C₁₂H₁₀Cl₂N₂O₆ [P-1, #2] | ML-r²SCAN+rVV10 | m_e*: 5.6 m_e
Pt4TeMn5 [P4/mmm] | ML-DFT (r2SCAN) | shear elastic modulus: 53 GPa
KTaO3/Sr0.5Pb0.5ZrO3 on SrHfO3(001) | an ML model of a dielectric-dependent hybrid + SOC (remark: this method failed a lab check) | conduction band lineup (Sr₀.₅Pb₀.₅ZrO₃ measured from KTaO₃): 1.49 eV
FeGe4P4 [P1], (10-1) surface, from the bulk band edges | ML-r²SCAN+rVV10 | ionisation energy: 5.21 eV
Ba2NF [R-3m], neutral F vacancy, F-rich | ML-DFT (r2SCAN) | energy of formation: 6.01 eV
Ir2SnSi [P63/mmc] | ML-DFT (r2SCAN) | plasma energy: 6.09 eV
CuGaGe₂N₄ [I-4, #82], (211) slab | ML-r²SCAN+rVV10 | ionisation energy: 5.05 eV
interface between CuZn(110) and Mg₂SiO₄(100) | ML-r²SCAN+rVV10 with HSE06 band edges | n-type barrier height: 3.43 eV